Machine-learning estimates for materials that may not exist.

| Crystal | Method | Potential step due to the interface dipole [eV] |
|---|---|---|
| LaP(100)/ScNiBi(110) interface | ML-r2SCAN+rVV10 | -0.4 |
| Al(110)/CaGa$_2$As$_2$(10-14) interface | ML-r2SCAN+rVV10 | 0.5 |
| Ag$_2$SiS$_3$(001)/RuSb$_2$(101) interface | ML-r2SCAN+rVV10 | 0.1 |
| CaI$_2$(0001)/LaYO$_3$(100) interface | ML-r2SCAN+rVV10 | -0.2 |
| Ta$_2$N(10-10)/K$_2$PtS$_2$(011) interface | ML-r2SCAN+rVV10 | 2.6 |
| SrCl$_2$(111)/ZnO(0001)B interface, lattice match 3 | ML-r2SCAN+rVV10 | 0.3 |
| BaMg$_2$Sb$_2$(10-11)/Fe$_2$O$_3$(0001) interface | ML-r2SCAN+rVV10 | 0.1 |
| P4/mmm SrNb4O6(001) on F-43m InAs(110) | ML-r2SCAN+rVV10 | -1.9 |
| RbLaSe$_2$(11-20)/ZnTe(111)A interface, lattice match 3 | ML-r2SCAN+rVV10 | -1.3 |
| KO(111)/cubic C(100) interface, lattice match 4 | ML-r2SCAN+rVV10 | -3.0 |
| SrO(100)/ZnTe(100) interface | ML-r2SCAN+rVV10 | -2.4 |
| VRh$_3$(100)/MgGeSb$_2$(010) [Pna2$_1$] interface | ML-r2SCAN+rVV10 | 0.4 |
| Fm-3m Ir(110) on Pnma LaYO3(100), fit 2 | ML-r2SCAN+rVV10 | 1.5 |
| RbHoSe$_2$(10-11)/RbO(011) interface, lattice match 2 | ML-r2SCAN+rVV10 | 0.9 |
| Bi$_2$Se$_3$(0001)/PbTe(100) interface, lattice match 2 | ML-r2SCAN+rVV10 | 0.2 |
| RbLuS$_2$(10-11)/Si(110) interface | ML-r2SCAN+rVV10 | -2.5 |
| P6/mmm LaCu2(10-10) on P21/m HfS3(001) | ML-r2SCAN+rVV10 | -1.1 |
| ZnAl$_2$Se$_4$(100)/TaON(100) interface | ML-r2SCAN+rVV10 | 0.4 |
| PbTi$_3$O$_7$(101)/Ba$_5$Ta$_4$O$_{15}$(0001) interface | ML-r2SCAN+rVV10 | 1.7 |
| R-3 Ba2BiSbO6(01-12) on F-43m CuBr(110) | ML-r2SCAN+rVV10 | -2.0 |
| As$_2$Te$_3$(100)/CaO(100) interface | ML-r2SCAN+rVV10 | 0.5 |
| BaPdS$_2$(010)/CsF(110) interface | ML-r2SCAN+rVV10 | 1.2 |
| MgAl$_2$Se$_4$(0001)/Ba$_2$PbO$_4$(001) interface | ML-r2SCAN+rVV10 | 0.3 |
| Ti$_5$Se$_4$(100)/Ga$_2$Se$_3$(010) interface | ML-r2SCAN+rVV10 | -0.9 |
| Fm-3m PrN(100) on R-3m MgB9N(0001) | ML-r2SCAN+rVV10 | -1.7 |
| Fm-3m Rh(110) on P63/mmc CuScO2(11-20), fit 3 | ML-r2SCAN+rVV10 | 1.0 |
| Fm-3m NiSi2(111) on P21/m ZrS3(001) | ML-r2SCAN+rVV10 | -0.1 |
| BaSe(100)/Sr$_3$V$_2$O$_8$(01-12) interface | ML-r2SCAN+rVV10 | 0.3 |
| MoO$_3$(100)/LaOS(201) interface | ML-r2SCAN+rVV10 | 2.4 |
| cubic TiW(111) [bcc (111)]/hexagonal barium nickelate (11-20) stack | ML-r2SCAN+rVV10 | -1.0 |
| Ti(0001)/Ba$_3$W$_2$O$_9$(11-23) interface | ML-r2SCAN+rVV10 | 1.7 |
| C2/m Al2O3(100) on P42/ncm AuI(001) | ML-r2SCAN+rVV10 | 0.0 |